Estimates for ideal, clean interfaces

trigonal Ti3O(0001) deposited on B3 AlSb(100) | surrogate r²SCAN+rVV10 (remark: this method failed a lab check: work of separation) | interfacial work of separation 2.8 J m-2